Formula & Space group & Theory & Energy separation to the next valence band of the same spin [eV] \\
\hline
CCe3F5 & P-1 & ML-r2SCAN+U & 0.03 \\
Ca7Mg3O24Te3V2 & P2_1/c & ML-r2SCAN+U & 0.00 \\
CuMn2O8P2 & P-1 & ML-r2SCAN+U & 0.19 \\
CaCoN3 & C2/m & ML-r2SCAN meta-GGA & 0.09 \\
Cu2O23Sc10Se3 & P2/c & ML-r2SCAN+rVV10 & 0.01 \\
ordered inverse spinel Mg2O4V & P4_122 & ML-r2SCAN+U & 0.00 \\
SrMnWO6 & P-1 & ML-r2SCAN+U & 0.04 \\
CaF6NiSr & P-31c & ML-r2SCAN+U & 0.00 \\